# Approximate values from a learned model for real and hypothetical materials (not first-principles results)

BeCu2SiSeS3 (Cm), (010) face, from the bulk band edges by ML-DFT-HSE06 => ionization energy 6.07 eV
Zn2CaN2 (P-3m1), (10-11) face, from the bulk band edges by ML-DFT-r2SCAN => ionization energy 3.32 eV
KOF (P-1), (011) face, from the bulk band edges by ML-DFT-HSE06 => ionization energy 5.62 eV
IrBaF6 (R-3), (0001) face, from the bulk band edges by ML-DFT-HSE06 => ionization energy 8.37 eV
MnK4O4 (P-1), (110) face, from the bulk band edges by ML-r2SCAN+U => ionization energy 2.03 eV
Mo2CuTa4DyO15 (Pbcm), (100) face, from the bulk band edges by ML-DFT-HSE06 (remark: 4f levels left out) => ionization energy 4.99 eV
SnSr4O6 (R-3c), (01-12) face, from the bulk band edges by ML-DFT-HSE06 => ionization energy 3.72 eV
Mg2SnI6 (P-31m), (2-1-11) surface, from the bulk band edges by ML-r2SCAN+rVV10 => ionization energy 6.00 eV
NiPS3 (C2/m), (001) surface, from the bulk band edges by ML-r2SCAN+rVV10 => ionization energy 6.21 eV
MoSc15Bi16O48 (R3), (10-11) face, from the bulk band edges by ML-DFT-HSE06 => ionization energy 4.93 eV
AlHg2LiTe4 (Pmn21), (110) face, from the bulk band edges by ML-DFT-HSE06 => ionization energy 5.61 eV
ZnKH2F (Pnma), (110) face, from the bulk band edges by ML-DFT-HSE06 => ionization energy 5.80 eV